Learned estimates of DFT results for real and hypothetical materials.

We ran ML-r2SCAN+U on ZrMnO4 (space group P2/c) (remark: without LO-TO splitting) and found that its top optical phonon is 770 cm⁻¹.

We ran ML-DFT (r2SCAN) on monoclinic Nd2TiZn2Si2O11 (space group P2_1, no. 4) (remark: without LO-TO splitting) and found that its top optical phonon is 1013 cm⁻¹.

When triclinic ordered MnSn0.125Ge0.875SO (space group P-1, no. 2) is calculated with ML-DFT (r2SCAN) (remark: without LO-TO splitting), the top optical phonon is 578 cm⁻¹.

When C12H9NO4S2 (space group P-1) is calculated with ML-DFT (r2SCAN) (remark: without LO-TO splitting), the top optical phonon is 3171 cm⁻¹.